{"formula": "InCdAsS", "sg": "R3m", "case": "V_S^{0}, in the sulfur-rich limit", "xc": "ML-r²SCAN", "formation energy [eV]": 3.0}
{"formula": "Ta3TiSc3N8", "sg": "R-3m", "case": "V_N^{0}, in the nitrogen-rich limit", "xc": "ML-r²SCAN", "formation energy [eV]": 3.3}
{"formula": "Mg2Sc2O7", "sg": "Fd-3m", "case": "V_Sc^{0}, in the scandium-rich limit", "xc": "ML-r2SCAN+U", "formation energy [eV]": 12.8}
{"formula": "Sr9Ti5Tc5O28", "sg": "P-1", "case": "neutral O vacancy, O-rich", "xc": "ML-r²SCAN", "formation energy [eV]": 4.8}
{"formula": "CaZrO3", "sg": "Pm-3m", "case": "neutral Ca vacancy, Ca-rich", "xc": "ML-r²SCAN", "formation energy [eV]": 7.8}
{"formula": "Zr2Se3", "sg": "C2/m", "case": "neutral Se vacancy, Se-rich", "xc": "ML-r²SCAN", "formation energy [eV]": 3.8}
{"formula": "In2SiTe", "sg": "P-1", "case": "V_Te^{0}, in the tellurium-rich limit", "xc": "ML-r2SCAN+rVV10", "formation energy [eV]": 2.2}
{"formula": "cubic Mo4GaS8", "case": "V_S^{0}, in the sulfur-rich limit", "xc": "ML-r²SCAN", "formation energy [eV]": 3.4}
{"formula": "Cu5Ga2Ge8O21", "sg": "Pmmn", "case": "V_O^{0}, in the oxygen-rich limit", "xc": "ML-r²SCAN", "formation energy [eV]": 2.9}
{"formula": "Pu4GaN3", "sg": "P63/mmc", "case": "V_N^{0}, in the nitrogen-rich limit", "xc": "ML-DFT-LDA", "formation energy [eV]": 3.4}
{"formula": "CuLaSn", "sg": "I4/mmm", "case": "neutral Cu vacancy, Cu-rich", "xc": "ML-r²SCAN", "formation energy [eV]": 0.3}
{"formula": "TlZr2AsS2", "sg": "P-3m1", "case": "neutral S vacancy, S-rich", "xc": "ML-r²SCAN", "formation energy [eV]": 3.8}
{"formula": "Ru3MnSc2", "sg": "P63/mmc", "case": "V_Sc^{0}, in the scandium-rich limit", "xc": "ML-r²SCAN", "formation energy [eV]": 3.6}
{"formula": "K2Pb2Se3", "sg": "I213", "case": "neutral Se vacancy, Se-rich", "xc": "ML-r2SCAN+rVV10", "formation energy [eV]": 2.6}
{"formula": "CuRh2MgY4", "sg": "P4/mmm", "case": "V_Y^{0}, in the yttrium-rich limit", "xc": "ML-r²SCAN", "formation energy [eV]": 2.0}
{"formula": "ZnCdCa2Sb4", "sg": "I-4m2", "case": "V_Ca^{0}, in the calcium-rich limit", "xc": "ML-r2SCAN+rVV10", "formation energy [eV]": 3.5}